Estimates, from a fitted model

# ML-estimated refractive index n; ML-estimated Debye temperature [K]; ML-estimated linear thermal expansion coefficient [ppm/K]; ML-estimated band gap [eV]
BaTiO0.18S2.82, 2.73 290 22 0.45
SrAg2O2, 2.27 240 15 2.8
RbK3SeCl6, 1.64 180 42 2.8
lutetium oxyfluoride (LuOF), 1.80 380 12 7.2
K2Mg2Se3O12, 1.60 360 20 5.1
NaAlH2CS5, 1.89 240 22 4.0
SrAu2Se4O16 (space group No. 12), 1.82 230 20 2.5
CaGeAs2, 3.51 240 13 1.1
Si0.05Ti0.95O2, 2.52 690 7.1 3.3
K3TiF6, 1.39 320 24 2.9
CuCS3 (space group Pnma), 2.36 250 16 2.6
K2NiS2O12H8, 1.51 360 25 4.9
rubidium zinc cadmium bromide (Rb3ZnCd3Br11), 1.75 130 29 3.9
Fe2Zn2NbSr4N7, 2.81 380 11 1.3
CuMgSiO4, 1.79 610 7.5 3.4
FeHCl, 1.93 260 22 2.9